All results below come from a machine-learned surrogate that estimates what the named method would give; none is a calculation or measurement. Some random noise has been added.

The ML-r2SCAN result for the best-site segregation energy of CoSi on Ge(111) with the Sn-on-Ge substitution at the interface (remark: an idealized interface) is -0.7 eV.
[ML-r2SCAN] The energy of segregation (dopant at the optimal interface site minus dopant in the semiconductor) for the alpha-FeSi2/SiGe(001) interface with the Nb interstitial (remark: an idealized interface) is about -2.7 eV.
The dopant segregation energy obtained with ML-r2SCAN for an interstitial Nb atom at the buried interface of YCu5-covered Si(110) (remark: an idealized interface) is -1.71 eV.
ML-r2SCAN | Ga on the Ge sublattice sitting between the HfGe film and the Ge(110) surface (remark: an idealized interface) | dopant segregation energy | about -0.4 eV
For a system consisting of an interface between amorphous Ta0.7La0.3O2.2 and Si(001) containing Se on a host lattice site (remark: an idealized interface; a learned potential made the glass), the ML-r2SCAN interface segregation energy (referenced to the dopant inside the semiconductor, negative if the best interface site attracts it) is -0.45 eV.
When Be on a host lattice site at the buried interface of amorphous Al0.8Y0.2O1.5-covered Ge(001) (remark: an idealized interface; a learned potential made the glass) is treated with ML-r2SCAN, the energy of segregation (dopant at the optimal interface site minus dopant in the semiconductor) is -2.5 eV.
For substitutional Se on the Si site at the interface between Cu2As and Si(001) (remark: an idealized interface), the segregation energy (dopant energy at the best interface site minus that inside the semiconductor) expected from ML-r2SCAN is about -0.9 eV.
Our ML-r2SCAN estimate of the minimum segregation energy (interface minus semiconductor interior, at the most favourable site) for an extra Ta atom between lattice sites in the interfacial region of Zr2Si/Si(111) (remark: an idealized interface) is -2.5 eV.
The value we adopt for the ML-r2SCAN best-site segregation energy (interface minus semiconductor interior) of the ZrW2 (relaxed from COD 1540828)/Si(001) heterointerface hosting one Ag atom in an interstitial position (remark: an idealized interface) is -1.9 eV.
Going by ML-r2SCAN, the minimum segregation energy (interface minus semiconductor interior, at the most favourable site) for the ZrAs/Si(111) interface with one P atom in place of a host Si atom (remark: an idealized interface) should be about -0.08 eV.
ML-r2SCAN minimum segregation energy (interface minus semiconductor interior, at the most favourable site) for one Au atom in an interstitial position at the interface of Ge(111) with an overlayer of Zr2Si (remark: an idealized interface): about -3.1 eV.
